Surrogate-model predictions

{"formula": "rutile GeO2", "case": "Cl_i-H_i complex", "xc": "ML-HSE06", "binding energy evaluated at mid-gap [eV]": 0.07}
{"formula": "diamond cubic Si", "sg": "Fd-3m", "case": "one In atom in place of a host Si atom and Zn substituting for Si side by side", "xc": "surrogate HSE06", "remark": "shallow levels aren't counted", "position of the +1/0 level above the VBM [eV]": 0.01}
{"formula": "wurtzite BeO", "case": "Pt_i [+2]", "xc": "ML-HSE06", "migration barrier [eV]": 1.71}
{"formula": "4H-SiC", "sg": "P63mc", "case": "As on C's site next to interstitial Cr", "xc": "ML-estimated HSE06", "remark": "shallow levels aren't counted", "thermodynamic +3/+2 level above the valence band [eV]": 0.57}
{"formula": "θ-Al2O3", "sg": "C2/m", "case": "Ba_Al-Ca_Al pair", "xc": "estimated HSE06", "remark": "shallow levels aren't counted", "-1/-2 ionization level above the VBM [eV]": 2.24}
{"formula": "Cu2O", "sg": "Pn-3m", "case": "F_i in the +1 charge state, cuprite", "xc": "estimated r2SCAN", "migration barrier [eV]": 0.89}
{"formula": "HfZrO4", "sg": "Pc", "case": "Fe migration by the interstitial mechanism, ordered ferroelectric, charge 0", "xc": "surrogate HSE06", "migration barrier [eV]": 1.45}
{"formula": "β-Ga2O3", "case": "Mo atom occupying a Ga site paired with Mo replacing a Ga atom", "xc": "estimated HSE06", "remark": "shallow levels aren't counted", "location of ε(+3/+2) above the valence band edge [eV]": 1.71}
{"formula": "monoclinic HfO2", "case": "La on Hf's site next to P on O's site", "xc": "ML-HSE06", "remark": "shallow levels aren't counted", "(0/-2) level measured from the valence band maximum [eV]": 2.93}
{"formula": "bixbyite In2O3", "sg": "Ia-3", "case": "I at a site normally held by O in the first coordination shell of N occupying one O site", "xc": "ML-predicted HSE06", "remark": "shallow levels aren't counted", "E_C − ε(+5/+4) [eV]": 2.01}
{"formula": "zinc-blende ZnS", "case": "first-neighbour pair formed by Cu at an interstitial site and Ca at a site normally held by Zn", "xc": "ML-estimated HSE06", "remark": "shallow levels aren't counted", "ε(+1/-1) − E_V [eV]": 2.88}
{"formula": "rutile SnO2", "case": "lithium in place of one tin atom paired with a vacancy on the tin site", "xc": "ML-estimated HSE06", "complex binding energy, Li_Sn(-3) + v_Sn(0) → Li_Sn–v_Sn(-3) [eV]": 1.27}
{"formula": "Si2N2O", "sg": "Cmc21", "case": "F substituting for O paired with a Ni atom at an interstitial site", "xc": "surrogate HSE06", "reaction energy gain for F_O(-1) + Ni_i(0) → F_O–Ni_i(-1) [eV]": 0.73}
{"formula": "MgO", "sg": "Fm-3m", "case": "first-neighbour pair formed by the Fe interstitial and Ti at a site normally held by Mg", "xc": "ML-estimated HSE06", "binding energy for Ti_Mg(+1) + Fe_i(0) → Ti_Mg–Fe_i(+1) [eV]": 0.58}
{"formula": "germanium", "case": "Ca on Ge's site next to interstitial Li", "xc": "ML-estimated HSE06", "binding energy (attraction positive) for Ca_Ge(-2) + Li_i(+1) → Ca_Ge–Li_i(-1) [eV]": 0.77}
{"formula": "wurtzite GaN", "sg": "P63mc", "case": "complex of the Ga monovacancy and an extra Cr atom between lattice sites at nearest-neighbour separation", "xc": "estimated HSE06", "binding energy for all-neutral constituents [eV]": 6.42}
{"formula": "HfSiO4", "sg": "I41/amd", "case": "Y on the Hf sublattice adjacent to an extra Cu atom between lattice sites", "xc": "estimated HSE06", "remark": "shallow levels aren't counted", "0/-2 level, VBM-referenced [eV]": 6.1}
{"formula": "BN", "sg": "F-43m", "case": "single Cl atom replacing N and Ge substituting for B side by side", "xc": "ML-estimated HSE06", "remark": "shallow levels aren't counted", "+1/0 ionization level above the VBM [eV]": 5.3}
{"formula": "GaP", "sg": "F-43m", "case": "vanadium migration by the interstitial mechanism, zinc-blende, charge +2", "xc": "surrogate DFT-r2SCAN", "migration barrier [eV]": 1.51}
{"formula": "α-quartz SiO2", "case": "Ge on Si's site next to Zn on Si's site", "xc": "ML-HSE06", "remark": "shallow levels aren't counted", "location of ε(0/-1) above the valence band edge [eV]": 1.86}
{"formula": "C", "sg": "Fd-3m", "case": "O at a site normally held by C with a single Sb atom replacing C as its nearest neighbour", "xc": "surrogate HSE06", "remark": "shallow levels aren't counted", "distance of the +1/0 level below the conduction band [eV]": 2.99}
{"formula": "w-AlN", "case": "complex of chlorine replacing a nitrogen atom and manganese replacing an aluminum atom", "xc": "ML-predicted HSE06", "binding energy (positive if they attract) (Cl_N(+2) + Mn_Al(0) → Cl_N–Mn_Al(+2)) [eV]": 0.57}
{"formula": "monoclinic ZrO2", "case": "lutetium atom occupying a zirconium site next to an O_i interstitial", "xc": "estimated HSE06", "binding energy associated with Lu_Zr(-1) + O_i(0) → Lu_Zr–O_i(-1) [eV]": 0.25}
{"formula": "cubic BAs", "case": "substitutional Ga on the As site and Cr at an interstitial site side by side", "xc": "surrogate HSE06", "binding energy (positive if they attract) (between neutral defects) [eV]": 2.16}